compound & space group & system & functional & remark & result \\
\hline
Pd₂Rh₂Si & I4/mmm & - & ML-r2SCAN meta-GGA & - & universal anisotropy index 0.72 \\
AgMg2AlTe4 & I-42m & Ag vacancy, in the growth that favours it most & ML-r2SCAN+rVV10 with HSE06 band edges & further charges may be stable & formation energy with Fermi level at valence band top (charge 0) 1.12 eV \\